Calculated results with some random noise added

Q: What does approximate HSE give for strontium substituting for hafnium paired with titanium substituting for hafnium in monoclinic hafnium oxide?
A: The binding energy (positive if they attract) (Fermi level at mid-gap) is 0.31 eV.